Estimates, from a fitted model

# ML-estimated bulk modulus K [gigapascals]; ML-estimated average atomic volume [Å³ per atom]
PtFe4Sb12 is 102 22
HfCuTe2 is 45.0 25
Fe2W5O13 is 206 11.0
EuGa2Al9 is 68 19.0
Mg0.48Mn0.52Cr2O4 is 198 10.6
EuZn2 is 43.0 23
Pd3O4 is 174 11.9
Cs3Sn0.2Hg19.8 is 21.2 28
Sr3Ge13Cu2O31 is 86 13.2
SiNb2Ge2In is 137 17.1
NiSiO3 is 141 10.1
SnCl4 is 8.1 32
tetragonal Ga0.7Zn0.3 (space group I4/mmm, No. 139) is 64 18.1
Cd2Se is 48.2 25
Ti0.6Mo0.4 is 156 16.3
Li3Al0.99Ga0.01H6 is 32.2 8.9